| crystal | space group | method | plasma energy [eV] |
|---|---|---|---|
| Ca3In2CN2 | Imm2 | ML-DFT (r2SCAN) | 3.09 |